formula	symmetry	case	method	remark	result
tetragonal intermetallic NbMoIn4	P4/mmm	-	ML-r²SCAN, quasi-harmonic to first order	-	mean linear thermal expansion coefficient at room temperature from r2SCAN 11.5 ppm/K
monoclinic Li8PbCd3Sn4S15	Pm	neutral sulfur vacancy, S-rich regime	ML-DFT-r2SCAN	-	defect formation energy 1.43 eV
monoclinic lanthanum copper aluminum oxide (La4CuAl3O12)	P2_1/c	-	ML-DFT-r2SCAN	-	electronic part of the relative permittivity at the r²SCAN level 5.60
monoclinic calcium iridium oxide (Ca7Ir6O19)	C2/m	neutral oxygen vacancy, O-rich regime	ML-DFT-r2SCAN	-	defect formation energy 3.10 eV
Ag	Fm-3m	dilute Cu solute	ML-DFT-r2SCAN	-	heat of solution with respect to the pure elemental solute 0.42 eV
SrHfO3/KTaxNb1−xO3 (x = 0.5) heterostructure (substrate: BaZrO3(001))	-	-	an ML model of a dielectric-dependent hybrid with spin–orbit coupling	this method failed a lab check	conduction band offset (KTa0.5Nb0.5O3 relative to SrHfO3) -2.74 eV
monoclinic intermetallic Ru2Sn	C2/m	-	ML-DFT-r2SCAN	-	estimated bandgap 0.00 eV
CaxPb1−xSnO3 (x = 0.5)/LaAlxSc1−xO3 (x = 0.5) heterostructure (substrate: AgNbO3(001))	-	-	an ML model of a dielectric-dependent hybrid with spin–orbit coupling	this method failed a lab check	conduction band offset (LaAl0.5Sc0.5O3 relative to Ca0.5Pb0.5SnO3) 2.03 eV
UCoAl4	P-62m	-	ML-DFT-r2SCAN	-	estimated bandgap 0.00 eV
triclinic yttrium copper oxide (Y3CuO6)	P-1	interstitial hydrogen	ML-DFT-HSE06	further charges may be stable	trap level Et − Ev (+1/0) 1.08 eV
Tm5Ir2	C2/c	(42-1) surface	ML-DFT-r2SCAN	-	electron work function 3.15 eV
fluorite-type BaF2 (111) with a Zn (0001) overlayer	-	-	ML-r²SCAN+rVV10 with HSE06 band edges	-	n-type SBH 3.26 eV